Surrogate-model predictions

According to surrogate HSE06, the V_Hf-Cu_i pair in baddeleyite-type HfO2 has a binding energy of the neutral pair of 6.87 eV. At the ML-predicted HSE06 level, a complex of N replacing a C atom and interstitial Cr in beta-SiC shows a complex binding energy with E_F at mid-gap of -0.33 eV.